# Values estimated by a neural network for materials that may not exist (not calculations)

amorphous Ge16Si39Te31Se14
functional: ML-r2SCAN+rVV10
remark: a learned potential made the glass
density: 4.2 g/cm³

amorphous Si0.53Zr0.47
functional: ML-DFT (r2SCAN)
remark: a learned potential made the glass
density: 5.4 g/cm³

amorphous S0.53P0.21Si0.17Se0.09
functional: ML-r2SCAN+rVV10
remark: a learned potential made the glass
density: 2.3 g/cm³

amorphous P2O5-ZnO-SiO2-Bi2O3 (molar ratio 55.2:24:16:4.8)
functional: ML-r2SCAN+rVV10
remark: a learned potential made the glass
density: 3.1 g/cm³

amorphous Sn0.69Lu0.18In0.13O1.85
functional: ML-r2SCAN+rVV10
remark: a learned potential made the glass
density: 7.1 g/cm³

amorphous Mg0.57B0.4Mo0.03
functional: ML-DFT (r2SCAN)
remark: a learned potential made the glass
density: 2.3 g/cm³

amorphous hafnium aluminum zirconium oxynitride (Hf0.43Al0.37Zr0.2O0.889N0.618)
functional: ML-r2SCAN+rVV10
remark: a learned potential made the glass
density: 6.9 g/cm³

amorphous hafnium barium zirconium oxynitride (Hf0.54Ba0.25Zr0.21O1.065N0.457)
functional: ML-r2SCAN+rVV10
remark: a learned potential made the glass
density: 7.4 g/cm³

amorphous Fe0.51B0.32Pd0.17
functional: ML-DFT (r2SCAN)
remark: a learned potential made the glass
density: 7.9 g/cm³

amorphous Hf0.42Zr0.32Si0.26Ox
functional: ML-r2SCAN+rVV10
remark: a learned potential made the glass
density: 6.3 g/cm³

amorphous Mo61Zn39 oxynitride with 36% N
functional: ML-r2SCAN+rVV10
remark: a learned potential made the glass
density: 5.7 g/cm³

amorphous aluminum hafnium silicon oxynitride (Al0.83Hf0.12Si0.05O0.894N0.461)
functional: ML-r2SCAN+rVV10
remark: a learned potential made the glass
density: 4.2 g/cm³